Please note that all values here are machine-learned estimates of the indicated method's results, not actual calculations or measurements. Some random noise has been added.

Note on one Sc atom in an interstitial position placed at the amorphous Sc2O3-on-Si3Ge(001) interface (remark: an idealized interface; a learned potential made the glass): dopant segregation energy (positive if the dopant prefers the semiconductor interior to every interface site) with ML-estimated r2SCAN is about -4.46 eV.
Turning to the product of the S_i defect falling into the V_Sn defect in SnO (remark: all defects neutral), the ML-estimated HSE06 binding energy amounts to 0.9 eV.
The ML-estimated HSE06 data give the complex binding energy (sum of the two neutral formation energies minus that of the neutral pair) for Ta at a site normally held by Si adjacent to Pd on the Si sublattice in SiGe, ordered as zinc blende (the real alloy is random) as 2.5 eV.
For substitutional Fe immediately neighbouring one W atom in place of a host Ge atom in germanium, we find the ML-estimated HSE06 binding energy (cost of moving the two defects far apart, all species neutral) to be about 1.7 eV.
Our ML-estimated r2SCAN estimate of the segregation energy (best interface site versus semiconductor bulk, negative values favour pile-up) for an interface between NiSi and Ge(110) containing interstitial Au (remark: an idealized interface) is about -2.6 eV.
Within ML-estimated HSE06, the total binding energy (fully separated minus clustered, neutral charge states throughout) for the S2Mg2V cluster in silicon comes to about 8.2 eV.
With ML-estimated HSE06, the vacancy-dopant cluster binding energy (amount by which the neutral cluster lies below all its isolated neutral parts) for a vacancy decorated with three Al and one Ga on adjacent substitutional sites in Ge is 1.93 eV.
In the case of a single Ga atom replacing Mo adjacent to Se occupying one S site in bulk 2H-MoS2, the binding energy (drop in energy from two distant neutral defects to one neutral pair) from ML-estimated HSE06 is 0.08 eV.
With exchange and correlation described by ML-estimated HSE06, the pair dissociation energy (energy needed to split the neutral pair into isolated neutral defects) for a complex of an empty Se lattice site and one Ru atom in place of a host Zn atom at nearest-neighbour separation in zinc-blende ZnSe is 1.2 eV.
For an interstitial Cl atom at the interface of Yb on Si(111) (remark: an idealized interface), we find the ML-estimated r2SCAN segregation energy (negative when the best interface site is more stable than a site inside the semiconductor) to be about -4.5 eV.
Checked the ML-estimated r2SCAN+rVV10 relaxed work of adhesion for Ni(111) in contact with Ga2O3(0001) (corundum structure) across an interface containing 0.15 ML of N (remark: this method failed a lab check: a work of adhesion's change between two substrates) and got 1.1 J/m².
At the ML-estimated HSE06 level, the binding energy of the added interstitial for a single Li interstitial attached to a monovacancy with four S substituted in its first shell in silicon (remark: all defects neutral) is about 1.1 eV.
System: substitutional In on the Ge site sitting between the Nb film and the Ge(001) surface (remark: an idealized interface); functional: ML-estimated r2SCAN; segregation energy (energy change on moving the dopant from inside the semiconductor to its most stable interface site): about -0.6 eV.
In the ML-estimated HSE06 description of interstitial Cl adjacent to one Si atom in place of a host Sb atom in zinc-blende GaSb, the binding energy (neutral pair relative to its separate neutral parts, positive if bound) is 1.0 eV.
Applied to an extra W atom between lattice sites where NiSi2 (fluorite type) meets Si(110) (remark: an idealized interface), ML-estimated r2SCAN gives the segregation energy (dopant energy at the best interface site minus that inside the semiconductor) as -2.66 eV.
Note on Ag(111) deposited over B at an areal density of 14.1 nm^-2 on ζ-Fe2N-type W2C(101) (remark: not checked against measurements): film-substrate work of separation (including relaxation, with the impurity remaining on the surface where it is more stable) with ML-estimated r2SCAN is 1.37 J/m².
The value we adopt for the ML-estimated r2SCAN relaxed separation energy per unit area of an interface holding 3.1 S atoms per square nanometre between Tl(0001) and rock salt-type KBr(001) (remark: not checked against measurements) is 0.1 J/m².
